{"formula": "GdLaGeBr₂", "sg": "No. 156", "xc": "ML-r2SCAN+rVV10 shifted to the HSE06 gap", "estimated onset–gap separation (E_onset − E_gap) [eV]": 0.186}
{"formula": "Ti₂Hf₃As₂", "sg": "No. 12", "xc": "ML-r²SCAN", "lowest plasma frequency ω_p [eV]": 1.80}
{"formula": "Cu₄Ni", "sg": "No. 125", "xc": "ML-r²SCAN", "Young's modulus [GPa]": 168}
{"formula": "OGa₂P₂", "sg": "No. 194", "xc": "ML-r²SCAN", "vibrational Helmholtz energy A_vib at 50 K [meV per atom]": 51.4}
{"formula": "TiNaS₂", "sg": "No. 166", "xc": "ML-r²SCAN", "Θ_D [K]": 461}
{"formula": "InMg₅Sr₆", "sg": "No. 216", "xc": "ML-r²SCAN", "R at the reflectance dip [%]": 54.7}
{"formula": "AgNiCo₄", "sg": "No. 47", "xc": "ML-r²SCAN", "spin polarization at the Fermi level [%]": -65}
{"formula": "In₂Zn₈F", "sg": "No. 123", "xc": "ML-r²SCAN", "ε″ (interband, 3 eV)": 7.64}